Estimated by a model fitted to DFT

At the surrogate HSE06 level, a pair made of an Al interstitial and interstitial Ni in wurtzite AlN in P63mc (remark: shallow levels aren't counted) shows a transition level above valence band (+1/0) of 4.71 eV.